Machine-learning estimates, not calculations

surrogate HSE06 predicts that a N atom occupying a Si site next to P at a C site in 4H-SiC has a pair binding energy for a Fermi level at mid-gap of 0.9 eV.
surrogate HSE06 gives the V_C-Cr_i pair in diamond a binding energy, neutral complex from neutral partners of 9.45 eV.
surrogate HSE06 predicts that a complex of a Ga_Si substitution and a Sr atom occupying a Si site in α-quartz SiO2 has a binding energy of the pair in charge state -2 of -0.19 eV.
ML-predicted HSE06 predicts that a complex of In occupying one Ge site and one C atom in place of a host O atom at nearest-neighbour separation in rutile GeO2 (P42/mnm) has a neutral binding energy of 2.09 eV.
surrogate HSE06 gives Na on Zn's site next to interstitial O in ZnTe (F-43m) a binding energy of the 0 complex of 0.7 eV.
ML-predicted HSE06 gives the Ge_Al-Sn_Al pair in wurtzite AlN (P63mc) a binding energy (positive if they attract) (between neutral defects) of 1.58 eV.
ML-predicted HSE06 predicts that one Cr atom in an interstitial position and F substituting for O on neighbouring sites in crystalline InGaZnO4, with Ga and Zn ordered in rows has a pair binding energy (F_O(+1) + Cr_i(+2) → F_O–Cr_i(+3)) of -0.65 eV.
ML-HSE06 gives a nearest-neighbor pair of phosphorus on the magnesium site and fluorine at an oxygen site in rock-salt MgO a binding energy (positive if they attract) (F_O(+1) + P_Mg(+3) → F_O–P_Mg(+4)) of -0.95 eV.
ML-HSE06 gives Fe at an interstitial site and an empty Si lattice site on neighbouring sites in silicon a pair binding energy at total charge -1 of 2.02 eV.
ML-predicted HSE06 predicts that Si on the Sr sublattice and Ag occupying one Sr site side by side in antiferrodistortive SrTiO3 has a binding energy (positive if they attract) (Fermi level at the conduction band's bottom) of 0.16 eV.
surrogate HSE06 gives a Ba atom occupying an In site next to Ga replacing a P atom in zinc-blende InP (F-43m) an energy released by the reaction Ba_In(-1) + Ga_P(+1) → Ba_In–Ga_P(0) of 0.75 eV.
surrogate HSE06 gives the nearest-neighbour pair of a single C interstitial and a single Ti atom replacing B in bulk hexagonal BN a complex binding energy, Ti_B(0) + C_i(0) → Ti_B–C_i(0) of 1.93 eV.
ML-predicted HSE06 gives a Cu_i interstitial beside a Sn_Hf substitution in HfSiO4 (I41/amd) a binding energy associated with Sn_Hf(-2) + Cu_i(+1) → Sn_Hf–Cu_i(-1) of 1.68 eV.
estimated HSE06 gives Al substituting for Si paired with a Ga atom occupying a Si site in orthorhombic Si2N2O a stabilization energy of the pair in Al_Si(-1) + Ga_Si(0) → Al_Si–Ga_Si(-1) of 0.32 eV.
surrogate HSE06 predicts that one Na atom in an interstitial position paired with interstitial Na at nearest-neighbour distance in rutile TiO2 (P42/mnm) has a binding energy for E_F pinned at mid-gap of 0.01 eV.
surrogate HSE06 gives substitutional Ge on the Ga site directly beside Se substituting for O in beta-Ga2O3 a binding energy of the complex formed via Ge_Ga(+1) + Se_O(+2) → Ge_Ga–Se_O(+3) of -0.97 eV.
estimated HSE06 gives a vacancy of O next to interstitial Mn in α-Al2O3 a binding energy for v_O(0) + Mn_i(+1) → v_O–Mn_i(+1) of 1.86 eV.
estimated HSE06 gives the nearest-neighbour pair of the Li-on-In substitution and a single As atom replacing In in In0.5Ga0.5As, with In and Ga in alternate (001) planes (the real alloy is mostly random) a binding energy (positive if they attract) (Fermi level at mid-gap) of 1.14 eV.
ML-estimated HSE06 gives a single Hf atom replacing Ge as a nearest neighbour of K at an interstitial site in germanium a binding energy (positive if they attract) (between neutral defects) of 0.18 eV.
ML-HSE06 gives an extra N atom between lattice sites adjacent to an extra Cr atom between lattice sites in 2H-WSe2 (P63/mmc) a binding energy (Fermi level at the valence band's top) of -0.08 eV.
estimated HSE06 gives the Ta_Hf substitutional defect adjacent to interstitial C in monoclinic HfO2 (P21/c) a defect-pair binding energy for Ta_Hf(+1) + C_i(+2) → Ta_Hf–C_i(+3) of -0.08 eV.
ML-HSE06 gives the W_Hf substitutional defect immediately neighbouring one Lu atom in place of a host Hf atom in Hf0.5Zr0.5O2 in hafnia's polar orthorhombic form, with Hf and Zr in alternate (001) planes a fixed-charge binding energy (q = -2) of -0.11 eV.
estimated HSE06 gives the nearest-neighbour configuration of Be substituting for Si and the I_N substitutional defect in beta-Si3N4 a binding energy with pair and constituents neutral of 8.86 eV.
surrogate HSE06 gives F on O's site next to Zn on Al's site in rhombohedral LaAlO3 a binding energy (positive if they attract) (F_O(+1) + Zn_Al(-1) → F_O–Zn_Al(0)) of 0.47 eV.
ML-HSE06 gives Ti on the B sublattice in the first coordination shell of a vacancy on the B sublattice in zinc-blende BAs a binding energy (positive if they attract) (Ti_B(0) + v_B(-1) → Ti_B–v_B(-1)) of 1.55 eV.
ML-estimated HSE06 predicts that tungsten at a zirconium site paired with a copper interstitial in monoclinic ZrO2 has a binding energy (Fermi level at the conduction band's bottom) of 0.58 eV.
ML-estimated HSE06 predicts that Ca at a site normally held by Sn immediately neighbouring I occupying one O site in rutile SnO2 has a defect-pair binding energy for Ca_Sn(0) + I_O(+1) → Ca_Sn–I_O(+1) of 2.5 eV.
estimated HSE06 predicts that the Nb_W-S_W pair in bulk 2H-WS2 has a defect-pair binding energy for Nb_W(-1) + S_W(0) + h⁺ → Nb_W–S_W(0) of 0.2 eV.
ML-HSE06 gives the Na_Be-Ni_i pair in wurtzite BeO (P63mc) a complex binding energy, Na_Be(-1) + Ni_i(+1) → Na_Be–Ni_i(0) of 1.14 eV.
surrogate HSE06 gives the first-neighbour pair formed by a single N atom replacing O and Ti on the In sublattice in bixbyite In2O3 (Ia-3) a reaction energy gain for N_O(+2) + Ti_In(+1) → N_O–Ti_In(+3) of -0.14 eV.
surrogate HSE06 predicts that the V_Te-Cu_i complex in zinc-blende CdTe (F-43m) has a binding energy (Fermi level at the valence band's top) of -0.46 eV.
ML-estimated HSE06 gives Sn on Ge's site next to interstitial O in SiGe, ordered as zinc blende (the real alloy is random) a binding energy (attraction positive) for Sn_Ge(0) + O_i(0) → Sn_Ge–O_i(0) of 0.02 eV.